Estimates for ideal, clean interfaces

ZnSe2(100) [Pa-3] on an As2O5(100) [P212121] substrate was studied in estimated r²SCAN+rVV10, where its work of separation per unit area equals 1.26 J m-2.
K3As(10-11) [P63/mmc] on a NiO(100) [Fm-3m] substrate was studied in estimated r²SCAN+rVV10, where its work of separation per unit area equals 0.52 J m-2.
Within estimated r²SCAN+rVV10, LiZn(111) [Fd-3m] on a Nb2AlC(0001) [P63/mmc] substrate is found to have a work of separation per unit area of 2.59 J m-2.
Within estimated r²SCAN+rVV10, LuMg(110) [Pm-3m] on a Nb5Te4(110) [I4/m] substrate is found to have a work of separation per unit area of 1.61 J m-2.
HfN(100) [Fm-3m] on an YbHg(100) [Pm-3m] substrate was studied in estimated r²SCAN+rVV10, where its work of separation per unit area equals 1.8 J m-2.
Within estimated r²SCAN+rVV10, MoP(0001) [P-6m2] on a LaGaO3(110) [Pnma] substrate (remark: this method failed a lab check: work of separation) is found to have a work of separation per unit area of 1.9 J m-2.
Within estimated r²SCAN+rVV10, Nb(110) [Im-3m] on a Ni3Se2(10-11) [R32] substrate is found to have a work of separation per unit area of 3.09 J m-2.
Within estimated r²SCAN+rVV10, P42/mnm IrO2(110) on P-3m1 SrMg2As2(0001) (remark: this method failed a lab check: work of separation) is found to have a work of separation per unit area of 1.97 J m-2.
Within estimated r²SCAN+rVV10, RhSi(100) [P213] on a LaOBr(001) [P4/nmm] substrate (remark: this method failed a lab check: work of separation) is found to have a work of separation per unit area of 0.37 J m-2.
Sc5Si3(10-10) [P63/mcm] on a Hf5Ge3(10-11) [P63/mcm] substrate was studied in estimated r²SCAN+rVV10, where its work of separation per unit area equals 3 J m-2.
AcH2(110) [Fm-3m] on a K3Sb(10-10) [P63/mmc] substrate was studied in estimated r²SCAN+rVV10 (remark: this method failed a lab check: work of separation), where its work of separation per unit area equals 0.49 J m-2.
Within estimated r²SCAN+rVV10, HgCdO2(11-1) [C2/m] on a BaS3(001) [P-421m] substrate is found to have a work of separation per unit area of 0.52 J m-2.
Im-3m Ta(110) on Ibam V6Si5(110) was studied in estimated r²SCAN+rVV10, where its work of separation per unit area equals 4.55 J m-2.
Y2BiO2(101) [I4/mmm] on a RbErS2(0001) [R-3m] substrate was studied in estimated r²SCAN+rVV10 (remark: this method failed a lab check: work of separation), where its work of separation per unit area equals 0.86 J m-2.
Within estimated r²SCAN+rVV10, Pm-3m TiTc(100) on P42/mnm MgTa2O6(100) (remark: this method failed a lab check: work of separation) is found to have a work of separation per unit area of 1.92 J m-2.
Gd2BiO2(001) [I4/mmm] on a Nb5Se4(110) [I4/m] substrate was studied in estimated r²SCAN+rVV10, where its work of separation per unit area equals 2.05 J m-2.